A fitted model's guesses (not calculations).

ML-r2SCAN+D4 predicts that orthorhombic Cu2CTe3 (space group C222) has a shear modulus of 19.8 GPa. ML-r2SCAN+rVV10 predicts that monoclinic Ba8Se3Te4 (space group C2/m) has a shear modulus of 17.5 GPa. ML-r2SCAN+rVV10 predicts that monoclinic C5H6O4S3 (space group C2/c) has a shear modulus of 7.6 GPa. ML-DFT-r2SCAN gives orthorhombic Ga2BP (space group P2221) a shear modulus of 74 GPa. ML-DFT-r2SCAN gives monoclinic ZrScLa2As4 (space group P2/m) a shear modulus of 54 GPa. ML-r2SCAN+U gives rhombohedral Ni3Pa2Pr9As3O20 (space group R-3m) a shear modulus of 56 GPa. ML-DFT-r2SCAN gives tetragonal Zn2SrBa2 (space group P4/mbm) a shear modulus of 8.3 GPa. ML-r2SCAN+rVV10 gives tetragonal Li2Ba2PN (space group P42/mmc) a shear modulus of 26.0 GPa. ML-r2SCAN+U+rVV10 predicts that LuLaO3 (space group P-1) has a shear modulus of 56 GPa. ML-DFT-r2SCAN predicts that CrTi4O5 (space group I4/mmm) has a shear modulus of 125 GPa. ML-r2SCAN+U gives orthorhombic Nb2Cr2O11 (space group Pmc21) a shear modulus of 29.8 GPa. ML-DFT-r2SCAN gives rhombohedral PtPd3Y12La2 (space group R-3c) a shear modulus of 20.2 GPa. ML-DFT-r2SCAN gives CaPt2Au4 (space group I4/mmm) a shear modulus of 37.6 GPa. ML-DFT-r2SCAN gives rhombohedral ZnLu3Na9Ba2P8 (space group R-3m) a shear modulus of 28.3 GPa. ML-DFT-r2SCAN predicts that monoclinic Al4AgLa (space group C2/m) has a shear modulus of 44.9 GPa. ML-DFT-r2SCAN predicts that trigonal Ta3Se2S4 (space group P3m1) has a shear modulus of 24.0 GPa.